tetragonal AgZnBa2 (#122) by ML-r2SCAN+rVV10 -> mean phonon frequency 71.6 cm-1
monoclinic Y2PBr3 (#12) by ML-DFT-r2SCAN -> mean phonon frequency 147 cm-1
orthorhombic AgS2 (#58) by ML-DFT-r2SCAN -> mean phonon frequency 178 cm-1
orthorhombic Tm2ZrO5 (#63) by ML-r2SCAN+U -> mean phonon frequency 333 cm-1
tetragonal BaMg4Te5 (#139) by ML-r2SCAN+rVV10 -> mean phonon frequency 121 cm-1
orthorhombic LaPd3B2 (#20) by ML-DFT-r2SCAN -> mean phonon frequency 233 cm-1
monoclinic Ge2LaSe3 (#11) by ML-r2SCAN+rVV10 -> mean phonon frequency 123 cm-1
trigonal Ag2Sc2ZrS6 (#162) by ML-DFT-r2SCAN -> mean phonon frequency 191 cm-1
tetragonal Hf4Mg3O5 (#142) by ML-DFT-r2SCAN -> mean phonon frequency 293 cm-1
Y2CoFeO6 (R-3) by ML-r2SCAN+U -> mean phonon frequency 350 cm-1
rhombohedral LaBiSe3 (#160) by ML-r2SCAN+rVV10 -> mean phonon frequency 109 cm-1
orthorhombic tantalum oxytrifluoride (#43) by ML-r2SCAN+rVV10 -> mean phonon frequency 329 cm-1
Nb3Zn2Pt9 (I4/mmm) by ML-DFT-r2SCAN -> mean phonon frequency 134 cm-1
monoclinic SnCuCaS3 (#11) by ML-DFT-r2SCAN -> mean phonon frequency 165 cm-1
tetragonal TaPd4Ge2 (#136) by ML-DFT-r2SCAN -> mean phonon frequency 140 cm-1
orthorhombic LaYSe3 (#63) by ML-r2SCAN+rVV10 -> mean phonon frequency 131 cm-1